# ML estimates for real and hypothetical materials (not calculations)

When Zr3Ir on diamond(001) is calculated with ML-r2SCAN, the interface energy is 2.84 J/m².